Estimates, from a fitted model

Columns: ML-estimated average atomic volume [Å^3]; ML-estimated Debye temperature θ_D [K]; ML-estimated incompressibility [GPa]
intermetallic Ca5Pt: 36.5, 201, 25.6
Cs5 N3 Si1: 29.2, 123, 20.7
chromium oxide (CrO): 10.27, 513, 150
cesium molybdenum chloride (CsMoCl3): 29.9, 144, 13.8
Na12Nd8Mn4SnS24: 22.6, 279, 48.7
Sr3N2O8: 13.35, 349, 56
Al7 Fe2 Ge4 Mg1 Yb6 (P4/mbm, #127): 19.11, 309, 82
lanthanum cadmium rhodium oxide (LaCd3RhO6): 13.40, 328, 139
AgSbSe6I6N4O2 (Pcca): 29.8, 122, 12.9
BaTa2Sn4S6: 24.1, 230, 50.0
Ba1 Cl8 H2 Zr1: 24.9, 179, 16.3
SnH10C3N0.96Hg0.04Cl3: 12.96, 195, 9.4
silver iridium sulfide (Ag5Ir6S6): 16.99, 209, 127
AgK3C5O3: 17.21, 245, 27.4
B4 Ir1 Pd1 Si2: 10.32, 485, 217
Cr3 H6 O14 Rb1 S2: 10.36, 497, 56
B1 S4 Sc6: 17.70, 476, 101
SH14C6N2O4F2: 8.93, 328, 16.4
MgBr2(H2O)6 (C2/m): 10.97, 311, 22.6
barium magnesium platinum oxide (BaMgPt3O8): 13.47, 308, 105
Cu1 Ge1 K3 O4: 17.81, 292, 39.4
Co2S2O5F6: 12.67, 346, 34.6
Cu3 K1 Li1 O13 S3: 12.26, 394, 48.2
Gd2Hf2S7 (Fd-3m): 21.9, 290, 82
CuH5C3OClBi3: 15.52, 188, 26.5
H5 K1 Si1: 13.15, 313, 12.0
As1 H5 O6 Sb2 Se2: 14.08, 231, 23.6
RbVSnF6: 16.63, 232, 24.8
Ag2 As3 Rb1 S6: 24.0, 180, 21.2
Mo2 Ni3 S11 Te1: 19.90, 266, 36.3
SmSnFe: 21.8, 254, 76
Ag2 F2 H2 Mn1 O8 P2 (P-1, #2): 11.69, 289, 52